# Neural-network predictions for real and hypothetical materials (not calculations)

Calculations on the Cd (10$\bar{1}$0)–SnSe$_{2}$ monolayer interface with ML-r²SCAN+rVV10 yield an ideal work of separation (unrelaxed) of 0.7 J m-2.

With ML-r²SCAN+rVV10, we obtain for the AuIn$_{2}$ (111)–TiS$_{3}$ monolayer interface an ideal work of separation (unrelaxed) of 0.6 J m-2.

Calculations on the Al (100)–MoSSe monolayer (Se side down) interface with ML-r²SCAN+rVV10 yield an ideal work of separation (unrelaxed) of 0.4 J m-2.

With ML-r²SCAN+rVV10, we obtain for the NiSi$_{2}$ (110)–Bi$_{2}$Se$_{3}$ monolayer interface an ideal work of separation (unrelaxed) of 0.4 J m-2.